Machine-learning estimates, not calculations

[ML-predicted r2SCAN+rVV10] P4/nmm PaAs2(001) on Pnma ThS2(100) (remark: this method failed a lab check: work of separation): work of separation per unit area = 1.05 J/m^2
[ML-predicted r2SCAN+rVV10] hexagonal WB2(10-12)/tetragonal BaNb4O6(001): work of separation per unit area = 2.15 J/m^2
[ML-predicted r2SCAN+rVV10] cubic NiAl(110)/rhombohedral InSe(0001) (remark: this method failed a lab check: work of separation): work of separation per unit area = 0.35 J/m^2
[ML-predicted r2SCAN+rVV10] tetragonal Nb3B2(111)/C15 YRh2(111): work of separation per unit area = 3.88 J/m^2
[ML-predicted r2SCAN+rVV10] Fe(110) on LaAlO3(10−10) (rhombohedral perovskite structure) (remark: this method failed a lab check: a work of adhesion's change between two substrates): interface separation energy = 1.27 J/m^2
[ML-predicted r2SCAN+rVV10] cubic RuAl(111)/orthorhombic PbBr2(001) (remark: this method failed a lab check: work of separation): work of separation per unit area = 1.39 J/m^2
[ML-predicted r2SCAN+rVV10] hexagonal Mg(0001)/cubic LiZn(111): work of separation per unit area = 1 J/m^2
[ML-predicted r2SCAN+rVV10] cubic Pd3Sn(100)/trigonal Sm2O2Se(01-11) (remark: this method failed a lab check: work of separation): work of separation per unit area = 1.45 J/m^2
[ML-predicted r2SCAN+rVV10] trigonal Ag2F(10-10)/cubic CdTe(100) (remark: this method failed a lab check: work of separation): work of separation per unit area = 0.88 J/m^2
[ML-predicted r2SCAN+rVV10] rhombohedral RbLuO2(10-14)/cubic Cu3TaS4(110): work of separation per unit area = 1.18 J/m^2
[ML-predicted r2SCAN+rVV10] Fm-3m PbS(110) on P21/m TiS3(10-1): work of separation per unit area = 0.41 J/m^2
[ML-predicted r2SCAN+rVV10] hexagonal Hf(0001)/perovskite GdScO3(100) (remark: this method failed a lab check: work of separation): work of separation per unit area = 2.75 J/m^2
[ML-predicted r2SCAN+rVV10] film of Pd(001) on Si-terminated Mo5Si3(110) (remark: this method has passed no lab check, and failed one on pairs that react): interface separation energy = 4.12 J/m^2
[ML-predicted r2SCAN+rVV10] rutile RuO2(100)/cubic Li2AgSb(100) (remark: this method failed a lab check: work of separation): work of separation per unit area = 1.83 J/m^2
[ML-predicted r2SCAN+rVV10] AlB2-type YSi2(10-10)/rhombohedral Ti5Al2C3(0001): work of separation per unit area = 3.57 J/m^2
[ML-predicted r2SCAN+rVV10] cubic TiW(110) [bcc (110)]/trigonal CaIr2P2(10-10) (remark: this method failed a lab check: work of separation): work of separation per unit area = 3.12 J/m^2
[ML-predicted r2SCAN+rVV10] orthorhombic InPO4(011)/hexagonal AlN(11-20): work of separation per unit area = 1.49 J/m^2
[ML-predicted r2SCAN+rVV10] tetragonal Nb5Te4(110)/hexagonal LaCu2(0001): work of separation per unit area = 1.3 J/m^2
[ML-predicted r2SCAN+rVV10] B2 VTc(100)/rhombohedral Bi2Te3(0001) (remark: this method failed a lab check: work of separation): work of separation per unit area = 2.29 J/m^2
[ML-predicted r2SCAN+rVV10] tetragonal TiAlN2(001) [rock salt (100)]/tetragonal Ni3P(110): work of separation per unit area = 3.13 J/m^2
[ML-predicted r2SCAN+rVV10] P-6m2 MoC(10-10) on Fm-3m Rb2Te(110) (remark: this method failed a lab check: work of separation): work of separation per unit area = 0.75 J/m^2
[ML-predicted r2SCAN+rVV10] tetragonal FePt(101)/cubic InP(111)B (remark: this method failed a lab check: work of separation): work of separation per unit area = 2.54 J/m^2
[ML-predicted r2SCAN+rVV10] Pm-3m Pd3Sn(100) on Cmcm CrB(111): work of separation per unit area = 3.62 J/m^2
[ML-predicted r2SCAN+rVV10] Fd-3m C(111) on Cmcm Ca3VN3(010): work of separation per unit area = 0.7 J/m^2